Estimated by a model fitted to DFT

When Pm-3m ZrIr3(100) on Fd-3m ZrMo2(111) is calculated with ML-estimated r2SCAN+rVV10, the interface separation energy is 6.21 J/m².